Surrogate-model predictions for real and hypothetical materials (not simulated directly):

- Ca3Y2Ti3O12 (space group Ia-3d), neutral O vacancy, O-rich: ML-r²SCAN defect formation enthalpy ΔH$_{f}$ 6.47 eV
- Cu2Ca3Si4O14 (space group C2/c): ML-r²SCAN enthalpy of formation -2.63 eV/atom
- molybdenum dioxide ($\bar{1}$01)/nickel monoaluminide (110) interface: ML-r²SCAN+rVV10 (remark: this method failed a lab check) W$_{sep}$ 1.43 J/m²
- a-In$_{42}$Ba$_{3.6}$O$_{29.9}$N$_{24.5}$: ML-r²SCAN+rVV10 (remark: a learned potential made the glass) energy of formation -1.05 eV/atom
- SrAu$_{5}$ (space group P6/mmm), (21$\bar{3}$1) surface: ML-r²SCAN work function Φ 4.12 eV
- LaBaNi$_{2}$In$_{4}$ (space group R$\bar{3}$m): ML-r²SCAN predicted band-gap energy 0.00 eV
- NbAs$_{3}$ (space group P2$_{1}$/m), (101) surface: ML-r²SCAN+rVV10 work function Φ 4.93 eV
- amorphous Cu88La12 oxide: ML-r²SCAN+rVV10 (remark: a learned potential made the glass) ρ 5.84 g cm⁻³
- CuMg$_{2}$AlTe$_{4}$ (space group I$\bar{4}$2m), V$_{\mathrm{Mg}}$: ML-r²SCAN with HSE06 band edges (remark: further charges may be stable) E(0/-1) - E$_{VBM}$ 0.51 eV
- IrPdAl (space group Pnma): ML-r²SCAN Drude plasma frequency 3.71 eV
- YNbRe (space group Imma), (011) surface: ML-r²SCAN work function Φ 2.68 eV
- tetragonal zirconium silicon selenide (001)/tetragonal hafnium oxide (101) stack: ML-r²SCAN+rVV10 (remark: this method failed a lab check) W$_{sep}$ 0.44 J/m²